Estimates from a network trained on simulations for materials that may not exist (not first-principles results).

With ML-r2SCAN, we obtain for KRa2ClO6 [R-3] a hole eff. mass of 5.0 mₑ.

With ML-r2SCAN, we obtain for Fe4CoIn2(0001) [R-3m] a ΔE_C* (r2SCAN) of 3.39 eV.